orthorhombic TlI (001)/cubic Bi4Si3O12 (110) interface; ML-r2SCAN+rVV10 with HSE06 band edges; valence band offset ΔEv (positive if lower in Bi4Si3O12) 1.64 eV